# Machine-learning estimates for materials that may not exist (not first-principles results)

At the ML-r2SCAN+U level, Sc3MoO7 in P1 shows a compression modulus of 181 GPa.

At the ML-r2SCAN level, PtTa8MoZn2 (041) in Cccm shows a surface energy σ of 2.63 J/m².

At the ML-r2SCAN with HSE06 band edges level, Mg on Al's site in CuZn2AlS4 in I-42m (remark: further charges may be stable) shows a (0/-1) acceptor level above the valence band of 0.43 eV.

According to ML-r2SCAN, BaCO3 (101) in Pnma has an ionization potential (IP) of 5.08 eV.

At the ML-r2SCAN level, non-crystalline 34.2Lu2O3–65.8HfO2 (mol%) (remark: a learned potential made the glass) shows a DC dielectric constant of 17.0.

According to ML-r2SCAN, NiRh2 in C2/c has a compression modulus of 243 GPa.

According to ML-r2SCAN+rVV10, non-crystalline Sb54Ge13Te33 (remark: a learned potential made the glass) has an energy of formation of 0.08 eV per atom.

At the ML-r2SCAN level, Mg5Pt10P16 in F-43m (remark: without LO-TO splitting) shows a maximum zone-center phonon frequency (no LO-TO splitting) of 489 cm⁻¹.

At the ML-r2SCAN+rVV10 level, non-crystalline Ge61As8Te31 (remark: a learned potential made the glass) shows a density of 5.39 g/cm^3.

According to ML-r2SCAN+rVV10, Rb2GdScO4 in P2/m has a m_e* of 0.72 mₑ.

At the ML-r2SCAN level, Cd4ZnO5 in R3m shows an estimated bandgap of 0.06 eV.

At the ML-r2SCAN level, HgZn3(CO3)4 (01-12) in R32 shows a surface energy σ of 0.53 J/m².

According to ML-r2SCAN+rVV10, amorphous Hf56Si20Th15Nb9 oxide (remark: a learned potential made the glass) has a modulus of elasticity of 117 GPa.

At the ML-r2SCAN level, Y4Hf5B15 in Cmmm (remark: without LO-TO splitting) shows a maximum zone-center phonon frequency (no LO-TO splitting) of 829 cm⁻¹.

At the ML-r2SCAN+U level, the (001) surface of Na2MnSiO4 in Pc shows an ionization potential (IP) of 4.34 eV.

At the ML-HSE06 + spin-orbit coupling level, the InGaAs (81.25% In)/In0.4375Al0.5625As0.75Sb0.25 heterojunction, coherently strained to (001)-oriented InP (remark: this method failed a lab check) shows a ΔE_v (In0.8125Ga0.1875As relative to In0.4375Al0.5625As0.75Sb0.25) of 0.02 eV.

According to ML-r2SCAN, Ca2Y2AgSn10Au in P1 has an intraband plasma frequency of 3.68 eV.

At the ML-r2SCAN+U and HSE06 level, FeCo2NiP4O14 in R3 shows a static relative permittivity of 7.9.

At the ML-r2SCAN+rVV10 level, non-crystalline 85Ta2O5–15In2O3 (mol%) (remark: a learned potential made the glass) shows a density of 7.50 g/cm^3.

According to an ML model of a dielectric-dependent hybrid + spin-orbit coupling, the Ba0.5Sr0.5HfO3/Ba0.5Sr0.5TiO3 heterojunction, coherently strained to (001)-oriented SrZrO3 (remark: this method failed a lab check) has a ΔE_v (Ba0.5Sr0.5HfO3 relative to Ba0.5Sr0.5TiO3) of -0.87 eV.

According to ML-HSE06 on a learned potential's paths, Sr vacancy diffusion in SrS in Fm-3m (ion charge: 2, path: the easiest) has a migration barrier of 1.85 eV.

According to ML-r2SCAN+U, Sn2ZnPdIn2O6 in Pc has a compression modulus of 111 GPa.

At the ML-HSE06 level, Ba3Ga3SbSi2O14 in P321 shows an ε_∞ of 3.08.

At the ML-r2SCAN level, TiPu2O6 in P-1 shows a formation energy of -3.47 eV per atom.